Estimated by a model fitted to DFT

formula & functional & remark & W$_{sep}$ [J/m^2] \\
\hline
PdP$_2$O$_6$ (210) covered by La$_2$O$_2$S (01$\bar{1}$1) & surrogate r²SCAN+rVV10 & - & 1.7 \\
AgGaSe$_2$ (101) covered by SrCuAs (10$\bar{1}$0) & surrogate r²SCAN+rVV10 & - & 0.68 \\
Pm-3m MgAu(100) on P-3m1 SrMg2Bi2(10-11) & surrogate r²SCAN+rVV10 & this method failed a lab check: work of separation & 1.18 \\
Pt$_2$B (10$\bar{1}$0) covered by Ni$_3$Ge (111) & surrogate r²SCAN+rVV10 & - & 3.61 \\
GaP (100) covered by ScB$_2$ (11$\bar{2}$0) & surrogate r²SCAN+rVV10 & this method failed a lab check: work of separation & 2.59 \\
I4/mmm MoSi2(001) on Fm-3m CoSi2(111) & surrogate r²SCAN+rVV10 & - & 3.08 \\
TmNiSb (110) covered by InBi (001) & surrogate r²SCAN+rVV10 & this method failed a lab check: work of separation & 1.1 \\
Pd (100) covered by LaMg$_3$ (100) & surrogate r²SCAN+rVV10 & - & 3.78 \\
cubic TaN (100) covered by ZrSiS (001) & surrogate r²SCAN+rVV10 & - & 1.33 \\
PrHg (110) covered by Ni$_2$In$_3$ (01$\bar{1}$1) & surrogate r²SCAN+rVV10 & - & 1.91 \\
Fm-3m ScB12(110) on Fm-3m Mg2Ge(110) & surrogate r²SCAN+rVV10 & this method failed a lab check: work of separation & 2.25 \\
V(110) on BaO-ended BaTiO3(001) (cubic perovskite structure) & surrogate r²SCAN+rVV10 & this method failed a lab check: a work of adhesion's change between two substrates & 1.23 \\
Nb$_5$Se$_4$ (110) covered by Mo (100) & surrogate r²SCAN+rVV10 & - & 2.6 \\
P4/mbm Hf3Si2(100) on R-3 Mo3Te4(01-12) & surrogate r²SCAN+rVV10 & - & 1.59 \\
SrH$_2$ (100) covered by YSF (0001) & surrogate r²SCAN+rVV10 & - & 1.11 \\
MgTe$_2$ (100) covered by SiO$_2$ (001) (P4$_1$2$_1$2) & surrogate r²SCAN+rVV10 & - & 1.66 \\
Cu (100) covered by SrMg (100) & surrogate r²SCAN+rVV10 & - & 2.05 \\
LaPd$_3$ (110) covered by MoN (10$\bar{1}$0) & surrogate r²SCAN+rVV10 & - & 2.89 \\
LaH$_2$ (111) covered by V$_2$AlC (0001) & surrogate r²SCAN+rVV10 & - & 2.27 \\
BAsO$_4$ (100) covered by Nb$_2$B$_3$ (010) & surrogate r²SCAN+rVV10 & this method failed a lab check: work of separation & 2.91 \\
CdCN$_2$ (01$\bar{1}$2) covered by TbZn (100) & surrogate r²SCAN+rVV10 & this method failed a lab check: work of separation & 2.11 \\
VIr$_3$ (111) covered by HfIr$_3$ (111) & surrogate r²SCAN+rVV10 & - & 6.45 \\
TiTe$_2$ (0001) covered by TiSi (001) & surrogate r²SCAN+rVV10 & - & 1.14 \\
BaO$_2$ (001) covered by VRh$_3$ (100) & surrogate r²SCAN+rVV10 & this method failed a lab check: work of separation & 4.27 \\
FePt (101) covered by Pt (100) & surrogate r²SCAN+rVV10 & - & 4.15 \\
AlAs (111)A covered by BeTe (111)B & surrogate r²SCAN+rVV10 & - & 1.95 \\
Pm-3m VRh3(111) on P6/mmm ScB2(11-20) & surrogate r²SCAN+rVV10 & - & 4.45 \\
WB (001) covered by tetragonal YSi$_2$ (101) & surrogate r²SCAN+rVV10 & - & 2.83 \\
cubic CuI (110) covered by MgO (100) & surrogate r²SCAN+rVV10 & - & 0.24 \\
Ta$_3$N$_5$ (110) covered by CoPt (001) & surrogate r²SCAN+rVV10 & this method failed a lab check: work of separation & 2.53 \\
Cu(110) on a Cs2PtCl6(111) substrate & surrogate r²SCAN+rVV10 & this method failed a lab check: work of separation & 0.85 \\
ThSe$_2$ (001) covered by PtSn (10$\bar{1}$1) & surrogate r²SCAN+rVV10 & this method failed a lab check: work of separation & 1.51 \\